{"compound": "gittinsite (CaZrSi₂O₇)", "method": "ML-DFT-r2SCAN", "modulus of rigidity [GPa]": 66}
{"compound": "Lu₆SeS₄", "space_group": "C2/m, no. 12", "method": "ML-DFT-r2SCAN", "modulus of rigidity [GPa]": 47}